# Neural-network predictions for possibly hypothetical materials (not first-principles results)

With ML-r²SCAN, we obtain for Sr2MgGa (space group Fm-3m) (remark: probably metallic, and in good metals electrons carry most of the heat) a minimum lattice thermal conductivity of 0.460 W/m·K.

Calculations on rhombohedral lanthanum yttrium telluride La3Y2Te6 (space group #166) with ML-r2SCAN+rVV10 yield a reflectance at 650 nm of 19.9 %.

With ML-r²SCAN, we obtain for triclinic barium gallium oxide Ba2GaO2 (space group #2) an unscreened plasma energy (minimum over polarisation directions) of 0.49 eV.

Calculations on Zr2As2TeSi (space group Imm2) with ML-r²SCAN yield a volume-normalized absorption cross section of a small nanosphere in water (400–700 nm) of 10.0 μm²/μm³.

With ML-r2SCAN+rVV10, we obtain for rhombohedral zirconium fluoride ZrF (space group #166) a cohesive energy (E_coh) of 5.97 eV atom⁻¹.

With ML-r²SCAN, we obtain for monoclinic strontium lanthanum bismuth fluoride Sr4LaBiF12 (space group #11) a c_V(298 K) of 0.443 J/(g K).

Calculations on SiO2–Al2O3–ZnO glass (83.2 mol% SiO2, 8.1 mol% Al2O3, 8.6 mol% ZnO) with ML-r2SCAN+rVV10 (remark: a learned potential made the glass) yield a mean cation coordination number of 3.99.

With ML-r²SCAN, we obtain for orthorhombic strontium cadmium oxide SrCd2O3 (space group #38) (absolute temperature 300 K) a 4ph percentage of the scattering rate of heat-carrying modes of 11.6.